Surrogate-model predictions

orthorhombic AlO<sub>2</sub>H (100) on a monoclinic ZrO<sub>2</sub> (110) substrate / ML-estimated r2SCAN+rVV10 / work of separation 1 J/m²
NaTl-type LiGa (111) on a C15 LuIr<sub>2</sub> (100) substrate / ML-estimated r2SCAN+rVV10 / work of separation 2.8 J/m²
P4/nmm InBi(001) on P21/c Pd7Se2(10-1) / ML-estimated r2SCAN+rVV10 / work of separation 1.7 J/m²
hexagonal BaAgSb (0001) on an orthorhombic RuGa<sub>2</sub> (001) substrate / ML-estimated r2SCAN+rVV10 / work of separation 1 J/m²